This document contains no calculations or measurements, only machine-learned estimates of what each named method would give. Some random noise has been added.

Note that the surrogate HSE06 defect binding energy (pair and separate parts all uncharged, positive means bound) for a single Ag adatom trapped at an empty S lattice site in monolayer MoS2 is 2.6 eV.
The table lists the surrogate HSE06 binding energy (energy released when two neutral defects form a neutral pair) for a single Ti interstitial with Ge at a site normally held by B as its nearest neighbour in bulk hexagonal BN as 2.3 eV.
The surrogate r2SCAN functional places the relaxed work of adhesion for Ta(110) deposited over F at a coverage of 3/4 ML on molybdenum disilicide-type MoSi2(001) (remark: not checked against measurements) at about 0.0 J/m².
The surrogate r2SCAN number for the dopant segregation energy (positive if the dopant prefers the semiconductor interior to every interface site) of the B-on-Ge substitution at the junction of amorphous Sc0.9Si0.1O1.55 and Ge(001) (remark: an idealized interface; a learned potential made the glass) is -1.60 eV.
With exchange and correlation described by surrogate r2SCAN, the interface segregation energy (referenced to the dopant inside the semiconductor, negative if the best interface site attracts it) for a single N atom replacing Si where Mg meets Si(111) (remark: an idealized interface) is about -2.4 eV.
Method: surrogate r2SCAN; property: relaxed work of adhesion; structure: the Pt(001)/Li2O(110) (antifluorite structure) interface after the addition of O at a dose of 1.2e15 cm^-2 (remark: not checked against measurements); value: 1.3 J/m2.
Turning to the Mg_Si substitutional defect at the Si(110) face beneath a layer of Hf5Ge3 (Mn5Si3 type) (remark: an idealized interface), the surrogate r2SCAN interfacial segregation energy amounts to about -2.9 eV.
The surrogate HSE06 defect-defect binding energy for the first-neighbour pair formed by P substituting for Se and Cl occupying one Se site in bulk 2H-WSe2 (remark: all defects neutral) is 1.0 eV.
For substitutional B on the Ge site located at the Ge(001)/Ni3Si boundary (remark: an idealized interface), the bulk-to-interface transfer energy (dopant energy at the best interface site minus that in the semiconductor) at the surrogate r2SCAN level of theory is -1.35 eV.
In the case of the Pd(111)/rock salt-type CaO(110) interface with 0.45 ML of Si (remark: not checked against measurements), the interfacial work of separation from surrogate r2SCAN is 0.91 J/m².
At the surrogate HSE06 level, the total vacancy-dopant binding energy for the AsS2V complex in silicon (remark: all defects neutral) is 7.17 eV.
This section concerns the Ni-on-Sc substitution and an extra Nb atom between lattice sites side by side in bixbyite Sc2O3, whose binding energy (cost of moving the two defects far apart, all species neutral) in surrogate HSE06 is about 5.1 eV.
